Machine-learning estimates, not calculations

estimated r2SCAN+rVV10 predicts that the cubic RuSi (100)/cubic OsSi (110) interface has a work of separation of 3.86 J m⁻².

estimated r2SCAN+rVV10 gives the cubic LaRu$_2$ (111)/orthorhombic LaRhO$_3$ (110) interface (remark: this method failed a lab check: work of separation) a work of separation of 3.6 J m⁻².

estimated r2SCAN+rVV10 gives the cubic RuSi (100)/cubic SnTe (100) interface a work of separation of 1.99 J m⁻².

estimated r2SCAN+rVV10 predicts that Mo$_2$N (101) with a V (110) overlayer (remark: this method has passed no lab check, and failed one on pairs that react) has a work of separation of 5.71 J m⁻².

estimated r2SCAN+rVV10 predicts that I4/mmm La2BiO2(101) on C2/m As2Te3(001) (remark: this method failed a lab check: work of separation) has a work of separation of 1.18 J m⁻².

estimated r2SCAN+rVV10 predicts that P6/mmm AlB2(0001) on Pm-3m FeCo(110) has a work of separation of 4.35 J m⁻².

estimated r2SCAN+rVV10 gives the cubic ZrB$_{12}$ (100)/hexagonal LaGa$_2$ (0001) interface a work of separation of 3.03 J m⁻².

estimated r2SCAN+rVV10 predicts that the chalcopyrite MgGeP$_2$ (110)/tetragonal CuGaS$_2$ (101) interface has a work of separation of 0.79 J m⁻².

estimated r2SCAN+rVV10 gives the D0a Cu$_3$Al (100)/pyrite-type PdSb$_2$ (111) interface a work of separation of 2.33 J m⁻².

estimated r2SCAN+rVV10 predicts that the hexagonal LaCu$_2$ (0001)/cubic Nb$_3$Pt (111) interface has a work of separation of 4.08 J m⁻².

estimated r2SCAN+rVV10 gives the tetragonal TiAlN$_2$ (110) [rock salt (100)]/face-centered cubic Rh (111) interface a work of separation of 3.14 J m⁻².

estimated r2SCAN+rVV10 predicts that P42/mnm MoO2(100) on Pnma SrCO3(100) (remark: this method failed a lab check: work of separation) has a work of separation of 1.11 J m⁻².